formula  functional  remark  result
amorphous Sn65Ga22Ta13 oxide  ML-r²SCAN+rVV10  a learned potential made the glass  ΔEf -1.97 eV atom⁻¹
I4/mmm RbAgO(100) on C2/c LuNbO4(110), fit 3  ML-r²SCAN+rVV10  this method failed a lab check  W_sep 1.06 J/m²
Rh (111) in contact with zinc blende-type BAs (110)  ML-r²SCAN+rVV10 with HSE06 band edges  -  n-type SBH 1.55 eV
SrRe on amorphous ZrO2  ML-r²SCAN  a learned potential made the glass  unrelaxed work of adhesion 2.74 J/m²